Estimated by a model fitted to DFT

P6/mmm YCu₅(0001)/Im-3m Ra(110) stack | ML-estimated r2SCAN+rVV10 | W_sep 1.65 J/m²
Imma BaAg₂(121)/P-6m2 WN(0001) stack | ML-estimated r2SCAN+rVV10 | W_sep 2.79 J/m²
Fm-3m Au(110)/R-3 Ba₂BiSbO₆(10-11) stack | ML-estimated r2SCAN+rVV10 (remark: this method failed a lab check: work of separation) | W_sep 0.76 J/m²
P6/mmm VB₂(10-12)/Pm-3m BaMoO₃(100) stack | ML-estimated r2SCAN+rVV10 | W_sep 3.69 J/m²
P4/nmm ZrSiS(001)/Fm-3m Co(110) stack | ML-estimated r2SCAN+rVV10 | W_sep 1.87 J/m²
P2₁3 CoSi(100)/R3m GeTe(11-20) stack | ML-estimated r2SCAN+rVV10 (remark: this method failed a lab check: work of separation) | W_sep 1.5 J/m²
I4/m Nb₅Se₄(110)/Fm-3m RbBr(110) stack | ML-estimated r2SCAN+rVV10 (remark: this method failed a lab check: work of separation) | W_sep 0.33 J/m²
R-3m RbHoS2(0001) on P63/mmc LaSeF(0001) | ML-estimated r2SCAN+rVV10 | W_sep 1.02 J/m²
P2₁/m TaSe₃(10-2)/P-62m Pt₂Ge(10-10) stack | ML-estimated r2SCAN+rVV10 | W_sep 1.26 J/m²
Pnma SrZrO₃(001)/P3₁21 GeO₂(10-11) stack | ML-estimated r2SCAN+rVV10 | W_sep 1.93 J/m²
Pm-3n Mo3Ga(111) on I4/mmm MoSi2(110) | ML-estimated r2SCAN+rVV10 | W_sep 4.16 J/m²
Pmc2₁ AlGaN₂(100) [wurtzite (11-20)]/Fdd2 Sr₃P₄(010) stack | ML-estimated r2SCAN+rVV10 | W_sep 0.94 J/m²
Fm-3m Rb2Se(111) on P63/mmc BaAgSb(0001) | ML-estimated r2SCAN+rVV10 | W_sep 0.7 J/m²
Pa-3 RuTe2(110) on P42/mnm TiO2(110) | ML-estimated r2SCAN+rVV10 | W_sep 0.63 J/m²
Pm-3m YbIn(110)/Fm-3m Rh(110) stack | ML-estimated r2SCAN+rVV10 | W_sep 3.93 J/m²
Pm-3m SrHg(110)/P6₃/mmc Ti₂GaC(0001) stack | ML-estimated r2SCAN+rVV10 | W_sep 2.3 J/m²